# Learned estimates of DFT results for possibly hypothetical materials

| Formula | Space group | Method | Result |
|---|---|---|---|
| PdSr4 | I4/m | ML-r2SCAN | interband ε2 (0.5 eV) 55 |
| Cl4Si | C2/c | ML-HSE06 | refractive index 1.592 |
| F4RbSc | C2/m | ML-r²SCAN shifted to the HSE06 gap | estimated onset above band gap 0.171 eV |
| GaO4Rb2Sc | P-3m1 | ML-r2SCAN | electron density of states mass 0.47 m_e |